Crystal  Space group  System  Method  Remark  Result
glassy Bi0.56La0.44O0.75N0.5  -  -  ML-r²SCAN+rVV10  a learned potential made the glass  gravimetric density 7.2 g cm⁻³
Cd3ZnSe4  P-43m, #215  Zn vacancy (V(Zn)), in the growth that favours it most  ML-r²SCAN+rVV10 with HSE06 band edges  further charges may be stable  formation energy for EF in the middle of the band gap 1.7 eV
Hf4SnC2Te  P-6m2, #187  -  ML-r2SCAN  -  modulus of rigidity (G) 96 GPa
benitoite-type BaSnSi3O9  -  Sn antisite on the Si site (Sn(Si))  ML-r²SCAN with HSE06 band edges  further charges may be stable  acceptor ionization energy (0/-) 5.1 eV